Estimated by a model fitted to DFT

1. Al2O3 [R-3c], W_Al–V_Al pair carrying total charge -2, corundum: ML-predicted r2SCAN migration barrier 2.91 eV
2. ZnTe [F-43m], Co migration by the interstitial mechanism, zinc-blende, charge -1: ML-r2SCAN hopping barrier for long-range diffusion 0.57 eV
3. SiO2, F_O–V_O complex carrying total charge +3, α-quartz: surrogate r2SCAN migration barrier 3.31 eV
4. AlAs [F-43m], Mo_int(0), zinc-blende: ML-predicted r2SCAN migration energy 1.52 eV
5. Ag [Fm-3m], Ga_Ag bound to a nearest-neighbour Ag vacancy, fcc: ML-r2SCAN kinetic barrier to long-range diffusion 0.58 eV
6. 4H-SiC, N_C–V_C complex [-2]: ML-HSE06 migration energy 3.9 eV
7. Ga2O3 [C2/m], diffusing Mn interstitials [+4], β-phase: surrogate r2SCAN rate-limiting migration barrier 1.42 eV
8. wurtzite GaN, Mo_int, q = +1: ML-r2SCAN migration enthalpy 1.3 eV
9. crystalline InGaZnO4, with Ga and Zn ordered in rows, diffusing Bi interstitials with charge +1: surrogate r2SCAN energy barrier for diffusion (excluding formation) 0.9 eV
10. TaN, Ga_N–V_N complex, WC-type: surrogate r2SCAN hopping barrier for long-range diffusion 5.03 eV
11. HfO2 [P21/c], In_i, q = +3, monoclinic: ML-r2SCAN activation energy for migration 2.36 eV